Crystal	Theory	Result
R-3 MgPdF6(01-12) on R-3m Ge4As2Te7(0001)	ML-r²SCAN+rVV10 with HSE06 band edges	ΔEv (MgPdF6 relative to Ge4As2Te7) -3.7 eV
AgCd2GaS4 (010) on CsICl2 (01-12)	ML-r²SCAN+rVV10 with HSE06 band edges	ΔEv (AgCd2GaS4 relative to CsICl2) 0.8 eV
GeSb2Te4 (0001) on SeO2 (100)	ML-r²SCAN+rVV10 with HSE06 band edges	ΔEv (GeSb2Te4 relative to SeO2) 4.4 eV
NaLuS2 (10-14) on KHgF3 (110)	ML-r²SCAN+rVV10 with HSE06 band edges	ΔEv (NaLuS2 relative to KHgF3) 1.4 eV
Na2HgO2 (001) on ZnO (10-10)	ML-r²SCAN+rVV10 with HSE06 band edges	ΔEv (Na2HgO2 relative to ZnO) 0.0 eV
FeP2 (001) on CuGaSe2 (110)	ML-r²SCAN+rVV10 with HSE06 band edges	ΔEv (FeP2 relative to CuGaSe2) -0.1 eV
Cu2CdSiSe4 (010) on Cu2ZnSnSe4 (001), fit 2	ML-r²SCAN+rVV10 with HSE06 band edges	ΔEv (Cu2CdSiSe4 relative to Cu2ZnSnSe4) -0.6 eV
F-43m ZnTe(110) on I-42d CaGeN2(110), fit 2	ML-r²SCAN+rVV10 with HSE06 band edges	ΔEv (ZnTe relative to CaGeN2) 1.0 eV
rhombohedral InSe (0001) on BaTe (100)	ML-r²SCAN+rVV10 with HSE06 band edges	ΔEv (InSe relative to BaTe) -0.9 eV
SiC (110) (F-43m) on AlGa3N4 (010) [wurtzite (11-20)]	ML-r²SCAN+rVV10 with HSE06 band edges	ΔEv (SiC relative to AlGa3N4) 1.0 eV
InVO4 (010) on CdSiAs2 (110)	ML-r²SCAN+rVV10 with HSE06 band edges	ΔEv (InVO4 relative to CdSiAs2) -3.1 eV
NaF (100) on hexagonal BN (0001), fit 2	ML-r²SCAN+rVV10 with HSE06 band edges	ΔEv (NaF relative to BN) -1.8 eV